Estimates for ideal, clean interfaces

According to ML-predicted r2SCAN+rVV10, the Au (111)/YCuS₂ (100) interface (remark: this method failed a lab check: work of separation) has an interface separation energy of 0.83 J/m². At the ML-predicted r2SCAN+rVV10 level, the PrMg₂ (110)/FeAl₃Si₂ (110) interface shows an interface separation energy of 2.55 J/m².